ML-r2SCAN+rVV10 predicts that tetragonal CaSr<sub>2</sub>S<sub>3</sub> in I4/mmm has an effective mass of a hole (m*<sub>h</sub>) of 0.93 m_e.
ML-r2SCAN+U predicts that rhombohedral TiZnO<sub>3</sub> in R-3 has an effective mass of a hole (m*<sub>h</sub>) of 2.30 m_e.
ML-r2SCAN+U gives trigonal Ti<sub>2</sub>Pb<sub>2</sub>K<sub>2</sub>O<sub>7</sub> in P-3 an effective mass of a hole (m*<sub>h</sub>) of 2.32 m_e.
ML-r2SCAN+rVV10 gives orthorhombic Li<sub>2</sub>Ge<sub>2</sub>HBrO<sub>2</sub> in Pnma an effective mass of a hole (m*<sub>h</sub>) of 1.54 m_e.
ML-r2SCAN+rVV10 predicts that monoclinic C<sub>5</sub>H<sub>4</sub>Pd<sub>2</sub>Se<sub>4</sub> in P2<sub>1</sub>/c has an effective mass of a hole (m*<sub>h</sub>) of 2.63 m_e.
ML-r2SCAN+U gives orthorhombic VFeLiO<sub>4</sub> in Pnma an effective mass of a hole (m*<sub>h</sub>) of 18.6 m_e.
ML-r2SCAN meta-GGA gives CsY(SeO4)2 in P-3 an effective mass of a hole (m*<sub>h</sub>) of 9.5 m_e.
ML-r2SCAN+U predicts that NiSiO4 in P-1 has an effective mass of a hole (m*<sub>h</sub>) of 7.2 m_e.